Formula & Space group & Case & Theory & Remark & Result \\
\hline
In-Sc-Ag compound InSc$_2$Ag & Pmm2 & - & ML-r²SCAN & - & bulk modulus 78 GPa \\
K$_3$YAgBi$_3$S$_8$ & P2$_1$/c & - & ML-r²SCAN and r²SCAN+rVV10 & - & static permittivity 40.3 \\
Li$_3$In(PO$_4$)$_2$ & C2/m & Li–P antisite pair, charge: 0 & ML-r²SCAN & - & energy to exchange two nearby atoms 4.58 eV \\
H$_{19}$C$_{29}$Br$_2$NO$_3$F$_4$ & P2$_1$/m & - & ML-r²SCAN+rVV10 & - & shear modulus 6.2 GPa \\
amorphous Mg58Si42 oxynitride with 19% N & - & - & an ML model of a learned potential & - & density 2.79 g/cm³ \\
K$_3$Ac$_4$OBr$_2$Cl$_4$F$_7$ & P1 & - & ML-HSE & - & predicted band gap 5.94 eV \\
Cu2Ag5Al & Pbam & - & ML-r²SCAN & - & bulk modulus 119 GPa \\
Se$_{76}$Sb$_{11}$S$_7$Si$_6$ glass & - & - & ML-r²SCAN+D3 & a learned potential made the glass & formation energy -0.06 eV/atom \\